ML-r²SCAN+U gives Sr5Y3O12Cl in P63 (remark: without LO-TO splitting) a highest optical phonon frequency at Γ of 867 cm⁻¹.